Estimated by a model fitted to DFT

{"compound": "monoclinic ZrO2", "system": "nitrogen replacing an oxygen atom next to an extra, interstitial sodium atom", "method": "ML-estimated HSE06", "binding energy (positive if they attract) (N_O(+2) + Na_i(+1) → N_O–Na_i(+3)) [eV]": -0.28}
{"compound": "wurtzite GaN", "system": "Ge_Ga-Cr_i complex", "method": "ML-HSE06", "pair binding energy for a Fermi level at the conduction band's bottom [eV]": 0.2}
{"compound": "4H-SiC", "space_group": "P63mc", "system": "Be_i-O_i complex", "method": "ML-HSE06", "binding energy associated with Be_i(+2) + O_i(0) → Be_i–O_i(+2) [eV]": 1.47}
{"compound": "monoclinic HfO2", "space_group": "P21/c", "system": "one Cu atom in an interstitial position and the Li_Hf substitutional defect side by side", "method": "ML-estimated HSE06", "E_B (neutral) [eV]": 7.24}